{"formula": "In₆TeO₁₂", "sg": "R3̄, No. 148", "case": "Mn substitutional on In (Mn_In)", "xc": "ML-HSE06", "remark": "further charges may be stable", "(+/0) thermodynamic transition level above the valence band edge [eV]": 1.3}